According to ML-DFT-r2SCAN, In3GeP2Pd3 (P2_13) has a predicted band gap of 0.00 eV.